# Approximate values from a learned model for materials that may not exist (not simulated directly)

compound, space group, functional, result
intermetallic CaPdCu2, #166, ML-r2SCAN, plasma frequency 5.25 eV
La2Pd6Au, P-3m1, ML-r2SCAN, plasma frequency 3.47 eV
intermetallic Y3AgAl, #2, ML-r2SCAN, plasma frequency 1.91 eV
LaAg6In6, Immm, ML-r2SCAN, plasma frequency 4.71 eV
Na3CaNb4O12, Pm, "ML-r2SCAN+rVV10, from the Fermi surface", mean plasma frequency 2.78 eV
SrZr3Al3Ga2Au11, #6, ML-r2SCAN, plasma frequency 3.26 eV
Ag3Ge2Al, Pmmn, ML-r2SCAN, plasma frequency 5.37 eV
intermetallic Ca8Pd5Ni, #82, ML-r2SCAN, plasma frequency 2.81 eV